Estimated by a model fitted to DFT

RhSi(111) on top of cubic GaN(111)A was studied in estimated r2SCAN+rVV10 (remark: this method failed a lab check: work of separation), where its interfacial work of separation equals 4.44 J m-2.
Within estimated r2SCAN+rVV10, Ta2C(10-10) on top of Al4CO4(110) (remark: this method failed a lab check: work of separation) is found to have an interfacial work of separation of 1.94 J m-2.
Within estimated r2SCAN+rVV10, FeAl6(111) on top of Ag2BaSnS4(001) (remark: this method failed a lab check: work of separation) is found to have an interfacial work of separation of 1.14 J m-2.
SmRh(110) on top of FeNi3(111) was studied in estimated r2SCAN+rVV10, where its interfacial work of separation equals 3.29 J m-2.
I41/amd WB(112) on P4/nmm BiOBr(001) was studied in estimated r2SCAN+rVV10 (remark: this method failed a lab check: work of separation), where its interfacial work of separation equals 0.52 J m-2.
TiC(100) on top of Ni3Se2(01-12) was studied in estimated r2SCAN+rVV10, where its interfacial work of separation equals 0.75 J m-2.
Within estimated r2SCAN+rVV10, Pnnm PtGe2(010) on Pnnm FeP2(101) (remark: this method failed a lab check: work of separation) is found to have an interfacial work of separation of 2.27 J m-2.
Within estimated r2SCAN+rVV10, orthorhombic BaTiO3(010) on top of ZnGa2O4(110) is found to have an interfacial work of separation of 2.47 J m-2.
P63/mmc PdTe(0001) on Fm-3m Na2Te(110) was studied in estimated r2SCAN+rVV10 (remark: this method failed a lab check: work of separation), where its interfacial work of separation equals 0.8 J m-2.
Within estimated r2SCAN+rVV10, AuZn(110) on top of Ba5Sb4(201) (remark: this method failed a lab check: work of separation) is found to have an interfacial work of separation of 1.52 J m-2.
I41/amd YSi2(001) on P42/n Zr3Ge(100) was studied in estimated r2SCAN+rVV10, where its interfacial work of separation equals 3.18 J m-2.
P6/mmm TaB2(10-12) on Fd-3m LiZn(110) was studied in estimated r2SCAN+rVV10, where its interfacial work of separation equals 2.76 J m-2.
Be(0001)/lithiophosphate-structured Li3PO4(010) was studied in estimated r2SCAN+rVV10 (remark: this method failed a lab check: a work of adhesion's change between two substrates), where its interfacial work of separation equals 0.66 J m-2.
Na(110) on top of TiSb2(110) was studied in estimated r2SCAN+rVV10, where its interfacial work of separation equals 1.09 J m-2.
Pm-3m LaB6(111) on Pm-3m Pd3Sn(111) was studied in estimated r2SCAN+rVV10, where its interfacial work of separation equals 2.62 J m-2.
Within estimated r2SCAN+rVV10, TiW(110) [bcc (110)] on top of GaAs(110) (remark: this method failed a lab check: work of separation) is found to have an interfacial work of separation of 2.67 J m-2.
Fe(110)/Si-ended A15-structured Mo3Si(110) was studied in estimated r2SCAN+rVV10 (remark: this method has passed no lab check, and failed one on pairs that react), where its interfacial work of separation equals 4.16 J m-2.
Within estimated r2SCAN+rVV10, Ce(001)/rock salt-structured KBr(110) (remark: this method failed a lab check: a work of adhesion's change between two substrates) is found to have an interfacial work of separation of 0.46 J m-2.
Within estimated r2SCAN+rVV10, Fe3Al(110) on top of KHoS2(10-14) (remark: this method failed a lab check: work of separation) is found to have an interfacial work of separation of 1.42 J m-2.
YPd3(100) on top of Ti5Al2C3(0001) was studied in estimated r2SCAN+rVV10, where its interfacial work of separation equals 4.59 J m-2.
Within estimated r2SCAN+rVV10, Pm-3m MgPd(110) on Im-3m Ta(110) is found to have an interfacial work of separation of 3.26 J m-2.
Within estimated r2SCAN+rVV10, CdCl2(0001) on top of TmN(100) is found to have an interfacial work of separation of 0.4 J m-2.
Within estimated r2SCAN+rVV10, I-42d SiO2(001) on C2/m In2Ge2O7(010) is found to have an interfacial work of separation of 2.12 J m-2.
Within estimated r2SCAN+rVV10, Ni3C(01-12) on top of Ta5N6(0001) is found to have an interfacial work of separation of 4 J m-2.
Ti(0001)/β-NaFeO2-structured LiGaO2(010) was studied in estimated r2SCAN+rVV10 (remark: this method failed a lab check: a work of adhesion's change between two substrates), where its interfacial work of separation equals 3.67 J m-2.
Within estimated r2SCAN+rVV10, Pm-3m PrCd(100) on P6222 NbGe2(10-11) is found to have an interfacial work of separation of 2.88 J m-2.
Within estimated r2SCAN+rVV10, Mo3Te4(10-11) on top of K2PtCl4(201) (remark: this method failed a lab check: work of separation) is found to have an interfacial work of separation of 0.29 J m-2.
Within estimated r2SCAN+rVV10, Fm-3m NaF(100) on Pbcn BiVO4(010) is found to have an interfacial work of separation of 0.34 J m-2.
Cu(100) on top of MgAg(100) was studied in estimated r2SCAN+rVV10, where its interfacial work of separation equals 2.3 J m-2.
Within estimated r2SCAN+rVV10, YAg(100) on top of TiSi2(001) [Cmcm] is found to have an interfacial work of separation of 2.78 J m-2.
Within estimated r2SCAN+rVV10, trigonal La2O3(0001) on top of BAs(111)B is found to have an interfacial work of separation of 1.35 J m-2.
TiO(201) on top of LaSF(001) was studied in estimated r2SCAN+rVV10 (remark: this method failed a lab check: work of separation), where its interfacial work of separation equals 1.54 J m-2.